A fitted model's guesses for known or invented materials (not simulated directly)

Formula; Symmetry; Functional; Plasma frequency ωp [eV]
V₄InAlC₂; P-6m2, #187; ML-DFT-r2SCAN; 3.2